Approximate values from a learned model for materials that may not exist (not calculations).

According to ML-r2SCAN+U, Ni₃Co₂Mn₈O₁₃ (R3m) has an electron effective mass of 0.6 m_0.

At the ML model of a dielectric-dependent hybrid + spin-orbit coupling level, the β-AlₓIn₁₋ₓGaO₃ (x = 0.5)/β-AlInₓGa₁₋ₓO₃ (x = 0.25) heterojunction on β-Ga₂O₃(010) (remark: this method failed a lab check) shows a conduction band offset ΔE_c (positive if lower in β-Al₀.₅In₀.₅GaO₃) of 0.7 eV.

According to ML-r2SCAN+U, V₂Mn₂BaO₈ (R3̄) has an electron effective mass of 8 m_0.

According to an ML model of a learned potential, amorphous Si60Sc24Ta16 oxynitride with 25% N has a mass per unit volume of 3.8 g cm⁻³.

According to ML-r2SCAN, the NiMoB(012) surface (P1) has an E_vac − E_F of 4.7 eV.

At the ML-r2SCAN with HSE06 band edges level, PtZn on β-Ga₂O₃(2̄01) (remark: this method failed a lab check) shows a φ_Bn of 0.7 eV.

At the ML-r2SCAN+rVV10 level, monolayer α-In2Se3 (octahedral In down) on Ni(111) shows a work of separation without relaxation of 1.9 J m⁻².

At the ML-r2SCAN+rVV10 level, Al₁₅La₂Ba₂ (R3̄m) shows a shear modulus G of 39 GPa.

According to ML-r2SCAN, a dilute Y impurity in bcc Cr has an enthalpy of solution from the pure element of 3.2 eV.

At the ML-r2SCAN+U level, NiCd2F6 (P21) shows an estimated electronic band gap of 3.4 eV.

According to ML-r2SCAN with HSE06's shift, amorphous Ge64Al22Zr14 oxide (remark: a learned potential made the glass; this method failed a lab check) has an estimated Tauc-plot optical bandgap of 4.9 eV.

At the ML-r2SCAN level, Ni₆IrBa (P4/mmm) shows a K_0 of 111 GPa.

According to ML-r2SCAN, Cs2N2Cl (C2/m) has a formation energy of -1.0 eV atom⁻¹.

According to ML-HSE06, the CsGeI₃(001) surface (P4/mbm) (from the bulk band edges) has an ionisation energy of 4.4 eV.

According to an ML model of the study of adsorption in HSE06+D4 (starting from r2SCAN's structures), the Pt₃Rh₂Nb₃(112) surface (Pmmm) has an adsorption energy ΔE_O calculated with HSE06+D4 of -2.0 eV.

According to ML-r2SCAN, PtMg (Pm3̄m) has a Drude plasma frequency of 7.5 eV.

According to ML-GW (G0W0@r2SCAN), V₂Ca₃Se₈ (P2₁/c) has an estimated electronic band gap of 1.7 eV.

At the ML-r2SCAN level, Fe₄In₄Zn₅Y₄Sr (P4̄3n) shows a Drude plasma frequency of 2.0 eV.

At the ML-r2SCAN level, Sr2La2Nb3V3Si8 (Pm) shows an estimated electronic band gap of 0.0 eV.

According to ML-r2SCAN+rVV10 with HSE06 band edges, Fd-3m La2Zr2O7(110) on F-43m LuNiSb(110) has a valence band offset ΔE_v (positive if lower in LuNiSb) of -4.1 eV.

At the ML-r2SCAN level, MgCu₂SiTe₂S₂ (C2) shows a m_h* of 0.8 m_0.

According to ML-r2SCAN, the SeMgFe₄As₄(110) surface (P4/mmm) has an E_vac − E_F of 4.6 eV.

According to ML-r2SCAN, zinc in ruthenium at 600 K has a grain boundary segregation free energy of -0.5 eV.

According to ML-r2SCAN, Ti3Pt5 on Cd2SeTe(110) has an interface energy per unit area of 1.0 J m⁻².